# Machine-learning estimates for known or invented materials

an ML model of the study of adsorption in HSE06+D4 (starting from r2SCAN's structures) gives the (20-1) surface of CsCa2VMoO8 (P21/c) an E_ads of NH3 (HSE06+D4) of -1.06 eV.
ML-HSE06 gives orthorhombic ordered Ba0.5Ca1.5ZnSb0.5P1.5 (Cmc21, orthorhombic) a predicted E_gap of 0.82 eV.